Surrogate-model predictions

Compound	Symmetry	System	Method	Result
baddeleyite (O2Zr)	-	Ba-for-Zr substitution complexed with a P-for-O substitution	ML-estimated HSE06	E_bind (Ba_Zr× + P_O••••• -> (Ba_Zr-P_O)•••••, isolated defects minus complex) 3.67 eV
h-BN	P63/mmc	Al-for-B substitution complexed with a Ti-for-B substitution	ML-HSE06	E_bind (Al_B′ + Ti_B′ -> (Al_B-Ti_B)′′, isolated defects minus complex) 0.57 eV
α-Al2O3	R-3c	Mo on Al's site next to Ta on Al's site	ML-HSE06	E_bind (Mo_Al′ + Ta_Al× -> (Mo_Al-Ta_Al)′, isolated defects minus complex) 1.5 eV
beta-N4Si3	-	Hf-for-Si substitution complexed with K in an interstitial position	ML-predicted HSE06	E_bind (Hf_Si′ + K_i′ -> (Hf_Si-K_i)′′, isolated defects minus complex) 0.77 eV
HfO4Zr	Pc	Al-for-Hf substitution complexed with a Li-for-Zr substitution, an ordered alloy	ML-HSE06	E_bind (Al_Hf′ + Li_Zr× -> (Al_Hf-Li_Zr)′, isolated defects minus complex) 1.04 eV
cassiterite (O2Sn)	-	N-for-O substitution complexed with Li in an interstitial position	estimated HSE06	E_bind (neutral pair from neutral constituents, isolated defects minus complex) 1.06 eV
Si2N2O	Cmc21	Ga on Si's site next to Te on N's site	surrogate HSE06	E_bind (Fermi energy at mid-gap, isolated defects minus complex) 1.23 eV
cubic BAs	F-43m	N on As's site next to interstitial Na	surrogate HSE06	E_bind (Fermi energy at mid-gap, isolated defects minus complex) 0.15 eV
bixbyite In2O3	-	P-for-O substitution complexed with a Sn-for-In substitution	surrogate HSE06	E_bind (P_O••• + Sn_In• -> (P_O-Sn_In)••••, isolated defects minus complex) -0.91 eV
Si	-	Ag at a substitutional site complexed with O in an interstitial position	estimated HSE06	E_bind (Ag_Si′ + O_i× -> (Ag_Si-O_i)′, isolated defects minus complex) 0.5 eV
alpha-quartz SiO2	P3221	As on O's site next to Se on O's site	ML-HSE06	E_bind (Fermi energy at the conduction band edge, isolated defects minus complex) 0.5 eV
wurtzite AlN	P63mc	Cl on N's site next to interstitial N	estimated HSE06	E_bind (Cl_N• + N_i′′′ -> (Cl_N-N_i)′′, isolated defects minus complex) 3.02 eV
MgO	Fm-3m	Re on Mg's site next to Sn on Mg's site	surrogate HSE06	E_bind (Re_Mg•• + Sn_Mg•• -> (Re_Mg-Sn_Mg)••••, isolated defects minus complex) -1.63 eV
cubic SZn	-	Ni in an interstitial position complexed with vanadium in an interstitial position	surrogate HSE06	E_bind (Ni_i× + vanadium_i′ -> (Ni_i-vanadium_i)′, isolated defects minus complex) 0.53 eV
OZn	-	Cl-for-O substitution complexed with a Re-for-Zn substitution	ML-predicted HSE06	E_bind (Cl_O• + Re_Zn•• -> (Cl_O-Re_Zn)•••, isolated defects minus complex) -1.39 eV
polar orthorhombic HfO2	Pca21	Se-for-O substitution complexed with a Ta-for-Hf substitution	ML-HSE06	E_bind (Se_O•••••• + Ta_Hf• -> (Se_O-Ta_Hf)•••••••, isolated defects minus complex) -0.74 eV